Rough figures, taken from calculations and perturbed at random.

The approximate r2SCAN+rVV10 with HSE06 band edges data give the conduction offset (film less substrate) for P63mc indium nitride (10-10) on a R-3m Ba3Nb2O8(0001) substrate as about -3.2 eV.
For the conduction offset (film less substrate) of C2/m Ga4GeO8(20-1) on a Pnma barium disilicate (100) substrate, approximate r2SCAN+rVV10 with HSE06 band edges yields about -3.35 eV.
The predicted conduction offset (film less substrate) for P-4m2 Ga2AsP(001) [zincblende (100)] on a F-43m beryllium selenide (100) substrate, using approximate r2SCAN+rVV10 with HSE06 band edges, is about -1.18 eV.
For the conduction offset (film less substrate) for P-1 calcium pyrovanadate (101) on a P63mc copper(I) iodide (11-20) substrate, the approximate r2SCAN+rVV10 with HSE06 band edges value is about -0.87 eV.
In this work, the conduction offset (film less substrate) for P63/mmc tungsten diselenide (0001) on a P-3m1 hafnium disulfide (0001) substrate at the approximate r2SCAN+rVV10 with HSE06 band edges level is 1.34 eV.
The short answer is that the approximate r2SCAN+rVV10 with HSE06 band edges conduction offset (film less substrate) for P-31m strontium metaantimonate (10-12) on an I4/mmm Ca2ZnN2(001) substrate is -0.65 eV.
Approximate r2SCAN+rVV10 with HSE06 band edges puts the conduction offset (film less substrate) for P4/nmm Bi2OS2(001) on P-3m1 SnSe2(0001) at 0.34 eV.
Result for P4/nmm bismuth oxychloride (001) on a P63/mmc tungsten disulfide (0001) substrate, approximate r2SCAN+rVV10 with HSE06 band edges level, conduction offset (film less substrate): about -1.3 eV.
Density functional theory with approximate r2SCAN+rVV10 with HSE06 band edges puts the conduction offset (film less substrate) for Pmn21 AgCd2GaS4(100) on P21/c PrCuS2(001) (remark: 4f levels left out) at about -1.31 eV.
